A vacant S site (Va_S) in Li2CdSnSe3S [No. 8] (in the growth that favours it most) was studied in ML-r2SCAN+rVV10 with HSE06 band edges (remark: further charges may be stable), where its formation energy for EF in the middle of the band gap equals 1.32 eV.